Surrogate-model predictions for real and hypothetical materials (not simulated directly):

Calculations on Ni3CrLu4 intermetallic (I-42m, no. 121) with ML-DFT (r2SCAN) yield a Pugh's ratio B/G of 2.3.
Calculations on Au1 Ca4 Mn4 O9 Se2 (Pnma, no. 62) with ML-DFT (r2SCAN) yield a F_vib(200 K) of 40 meV atom⁻¹.
With ML-r2SCAN+rVV10, we obtain for As7 I3 (P-3, no. 147) a splitting of the top two valence bands of 0.33 eV.
With ML-DFT (r2SCAN), we obtain for cadmium indium mercury sulfide (CdIn6HgS11) (Pmc21, no. 26) a maximum thickness-shear electromechanical coupling coefficient k² of 3 %.